Approximate values from a learned model for possibly hypothetical materials (not first-principles results)

Task: estimate the ML-r2SCAN+rVV10 result for the (100) surface of InAl7Sb8 (F-43m).
Answer: surface energy per unit area 0.9 J/m²